Rough figures, taken from calculations and perturbed at random

monoclinic HfO2, tantalum substituting for hafnium beside lanthanum substituting for hafnium
functional: approximate HSE06
energy lowering upon pairing, La_Hf(0) + Ta_Hf(+1) → La_Hf–Ta_Hf(+1): 0.17 eV

α-Al2O3, C_Al-V_Al complex
functional: approximate HSE06
remark: C_Al–v_Al(-4) may not be converged; v_Al can rearrange into a lower defect
binding energy of the -4 complex: -0.98 eV

α-quartz SiO2, S at a site normally held by O as a nearest neighbour of the K_i defect
functional: approximate HSE06
remark: S_O–K_i(+1) is lower with its parts further apart; the host may rearrange around S_O–K_i(-1)
transition level above valence band (+1/-1): 6.71 eV

4H-SiC (P63mc), Ti on Si's site next to interstitial C
functional: approximate HSE06
binding energy for all-neutral constituents: 1.59 eV